Neural-network predictions for known or invented materials:

## Y3AlSnSe7 (P63)
ML-r²SCAN+rVV10 results
remark: without LO-TO splitting
top zone-centre optical mode: 376 cm⁻¹

## Rh2Sn on top of 6H-SiC (0001)
ML-r²SCAN with HSE06 band edges results
remark: this method failed a lab check
electron Schottky barrier: 1.19 eV

## B2O2S (P6_3/mmc)
ML-HSE06 results
predicted bandgap: 4.91 eV

## amorphous Al60Ti33Si7 oxide
ML-r²SCAN+rVV10 results
remark: a learned potential made the glass
ΔEf: -3.22 eV per atom

## MoSi2 (001) [I4/mmm] contact to Sb2TeSe2 (0001) [R3m]
ML-r²SCAN+rVV10 with HSE06 band edges results
remark: this method failed a lab check
electron Schottky barrier: -0.16 eV

## Nb3SiSe8Br6 (C2)
ML-r2SCAN results
high-frequency dielectric constant ε∞ (r2SCAN): 5.48

## WLuC2 (R-3m)
ML-r2SCAN results
ρ(300 K): 63 uOhm cm

## a-ZrO2–Ti3Mo interface, interfacial oxygen 2 nm⁻²
ML-r2SCAN results
remark: a learned potential made the glass; this method failed a lab check
eWF: 3.69 eV